Q: What does ML-r2SCAN give for Zr2FePtSi2 (space group I-42d)?
A: The speed of sound (transverse waves) is 3.2 km/s.